Surrogate-model predictions

{"compound": "SiC", "system": "diffusing Ca interstitials carrying total charge +2, 3C", "method": "ML-estimated r2SCAN", "kinetic barrier to long-range diffusion [eV]": 2.25}
{"compound": "SnO2", "system": "Cr interstitial with charge +1, rutile", "method": "ML-predicted r2SCAN", "migration barrier [eV]": 0.38}
{"compound": "GaSb", "space_group": "F-43m", "system": "migration of interstitial Si, zinc-blende, charge 0", "method": "ML-predicted r2SCAN", "diffusion barrier [eV]": 0.57}
{"compound": "zinc-blende InP", "system": "Te(P) diffusing via V(P) [+2]", "method": "ML-estimated r2SCAN", "rate-limiting migration barrier [eV]": 2.59}
{"compound": "zinc-blende ZnSe", "system": "Zn-site La with an adjacent Zn vacancy in charge state -1", "method": "ML-predicted r2SCAN", "hopping barrier for long-range diffusion [eV]": 1.75}
{"compound": "AlN", "system": "I_int, q = +3, wurtzite", "method": "ML-estimated r2SCAN", "rate-limiting migration barrier [eV]": 2}
{"compound": "LiTaO3", "space_group": "R3c", "system": "interstitial Au in charge state +1, rhombohedral", "method": "surrogate HSE06", "kinetic barrier to long-range diffusion [eV]": 1.45}
{"compound": "zinc-blende ZnTe", "system": "diffusing Pd interstitials with charge 0", "method": "ML-estimated HSE06", "kinetic barrier to long-range diffusion [eV]": 0.4}
{"compound": "zircon, ZrSiO4", "system": "Fe interstitial [+1]", "method": "estimated r2SCAN", "migration barrier [eV]": 0.41}
{"compound": "Y3Al5O12", "space_group": "Ia-3d", "system": "vanadium migration by the interstitial mechanism, garnet, charge +3", "method": "surrogate r2SCAN", "migration barrier [eV]": 1.21}
{"compound": "MgO", "space_group": "Fm-3m", "system": "As on the O site paired with a O vacancy carrying total charge -1, rock-salt", "method": "estimated r2SCAN", "long-range migration barrier [eV]": 4.78}
{"compound": "ZnO", "space_group": "P63mc", "system": "I atom at an interstitial site carrying total charge +1, wurtzite", "method": "surrogate r2SCAN", "activation energy for migration [eV]": 0.56}